Task: estimate the ML-DFT (r2SCAN) result for amorphous Se62Mg28Al10 oxide (remark: a learned potential made the glass).
Answer: ε(0) 8.0

Q: What does ML-DFT (r2SCAN) give for Ca<sub>2</sub>V [Cmcm]?
A: The ΔE<sub>f</sub> is 0.18 eV per atom.